Estimates, from a fitted model

Columns: ML-estimated highest phonon frequency [cm⁻¹]; ML-estimated bulk modulus [GPa]; ML-estimated Debye temperature θ_D [kelvins]
Al0.1Ga1.9O3 is 782, 190, 570
Cl6In2Na2 is 287, 17, 170
AuGaN is 664, 120, 280
Be2Ge8La3P15 is 523, 65, 350
CLiOS is 1672, 25, 330
Hf0.1Zr0.9SiO4 (I41/amd, tetragonal) is 1012, 230, 700
GaOTi2 is 514, 170, 470
CdH2 (R-3m) is 1458, 28, 240
Tl2GeF6 is 582, 22, 160
AgBiHf2S6 is 350, 59, 220
B5Fe3INdO15 is 1316, 150, 490
MnNi3O8Pd3 is 627, 180, 420
Ge2LaV2 is 296, 100, 330
Sc2Se3 is 284, 56, 300
Li2NiO8Te2 is 797, 110, 490
TiFeBi0.64Nd0.36PbO6 is 722, 110, 340
CuNiSe2 is 244, 77, 240
K7Ni3ClF16 is 621, 34, 300
NbPS4 is 604, 22, 240
FeS3Ti is 386, 62, 340
AuCl2ISZn is 457, 16, 130
CuS2V is 414, 100, 320
Mg2Na6O13Se3Ti is 833, 55, 440
AgHoSe2 is 188, 56, 200